Surrogate-model predictions

4H-SiC (space group P63mc), complex of substitutional N on the C site and Cl occupying one C site at nearest-neighbour separation by ML-HSE06 → reaction energy gain for Cl_C(+2) + N_C(+1) → Cl_C–N_C(+3) -0.68 eV
tetragonal SrTiO3 (space group I4/mcm), interstitial H atom as a nearest neighbour of Mn occupying one Ti site by estimated HSE06 → Fermi-level-dependent binding energy at the host's own trapped hole's level -0.01 eV
C (space group Fd-3m), Cl_i-K_i complex by ML-predicted HSE06 → binding energy (positive if they attract) (Fermi level at mid-gap) 0.66 eV
ZnO, Se(O) diffusing via V(O) in the 0 charge state, wurtzite by estimated HSE06 → migration barrier 2.95 eV
HfZrO4 (space group Pc), Sr_Hf substitutional defect with one Ag atom in place of a host Zr atom as its nearest neighbour, an ordered alloy by surrogate HSE06 → pair binding energy at total charge -5 -0.63 eV
C-type Y2O3, Be_Y substitution next to interstitial Be by ML-predicted HSE06 → binding energy associated with Be_Y(-2) + Be_i(0) → Be_Y–Be_i(-2) 1.08 eV
ordered zincblende SiGe, vanadium interstitial migration, q = +1 by surrogate DFT-HSE06 → migration barrier 1.14 eV
zinc-blende BN, O occupying one N site as a nearest neighbour of the Ti_B substitutional defect by ML-HSE06 (remark: shallow levels aren't counted) → position of the +1/0 level above the VBM 3.87 eV
θ-Al2O3, nearest-neighbour pair of substitutional Si on the Al site and a single Y atom replacing Al by estimated HSE06 → binding energy (positive if they attract) (Fermi level at mid-gap) 0.14 eV
wurtzite BeO (space group P63mc), F_i interstitial beside a Sb_Be substitution by surrogate HSE06 (remark: shallow levels aren't counted) → ε(+2/0) − E_V 3.79 eV
bixbyite In2O3 (space group Ia-3), Sr_In-Zr_In complex by surrogate HSE06 → equilibrium binding energy at the host's own trapped hole's level 0 eV
wurtzite GaN, Sn_Ga-W_Ga pair by ML-HSE06 → binding energy (attraction positive) for Sn_Ga(+1) + W_Ga(+2) → Sn_Ga–W_Ga(+3) -0.87 eV
cubic CeO2, P_O-Zr_Ce complex by surrogate HSE06 → pair binding energy (P_O(+3) + Zr_Ce(0) → P_O–Zr_Ce(+3)) 1.11 eV
litharge-type SnO, complex of a single F atom replacing O and Hf on the Sn sublattice at nearest-neighbour separation by estimated HSE06 → binding energy with the Fermi level at the valence band's top 0 eV
hexagonal GeO2, complex of N at an O site and a Co interstitial by ML-predicted HSE06 (remark: shallow levels aren't counted) → +2/+1 level, VBM-referenced 1.61 eV
diamond-cubic Ge (space group Fd-3m), Al_Ge substitution next to substitutional In on the Ge sublattice by ML-estimated HSE06 (remark: shallow levels aren't counted) → 0/-1 ionization level above the VBM 0.15 eV